# Machine-learning estimates for known or invented materials (not simulated directly)

Calculations on LiCoSbMoO6 (C2) with ML-r2SCAN+U yield an average volume per atom of 11.6 Å³ per atom.